Rough figures, taken from calculations and perturbed at random.

As for Te in the Ta matrix (T = 600 K), the intergranular segregation free energy with approximate DFT (r2SCAN) comes out at about -1.0 eV.
Approximate DFT (r2SCAN) | Mg on Si's site next to Ti on Si's site in beta-Si3N4 (P63/m) | (-1/0) acceptor level above the valence band | about -0.12 eV
In this work, the energy barrier for migration along [1 -1 0] for diffusion of the Al_Ge-V_Ge complex in germania (P42/mnm, No. 136, rutile, 5- charge state) (remark: The guest and the vacancy have formal charges of one sign, so they may repel, and be kept together only by the definition) at the approximate DFT (r2SCAN) level is about 2.9 eV.
For a system consisting of N on O's site next to Ti on Hf's site in monoclinic HfO2 (P21/c), the approximate hybrid DFT (HSE06) metastable (-1/0) acceptor level below the conduction band is about 3.78 eV.
Applied to diffusion of the Cl_O-V_O complex in germania (P3121, No. 152, α-quartz, 1+ charge state), approximate DFT (r2SCAN) gives the energy barrier for migration along [0 0 1] as 3.51 eV.
Q: What is the approximate DFT (r2SCAN) (-1/+1) transition level above the valence band for a substitutional B impurity at the Ga site complexed with an As vacancy in zinc-blende gallium arsenide (F-43m, No. 216) (remark: the host may rearrange around B_Ga–v_As(-1); B_Ga–v_As can rearrange into a lower defect)? A: about 0.36 eV.
